Predictions of a model fitted to DFT for materials that may not exist.

| Formula | Symmetry | System | Functional | Result |
|---|---|---|---|---|
| Cl<sub>2</sub>F<sub>4</sub>H<sub>5</sub>O<sub>2</sub>Sb | Fmm2 | - | ML-HSE06 | electronic permittivity 2.29 |
| Fe<sub>5</sub>P<sub>3</sub>W | Amm2 | neutral Fe monovacancy, Fe-rich limit | ML-r2SCAN | formation energy 0.32 eV |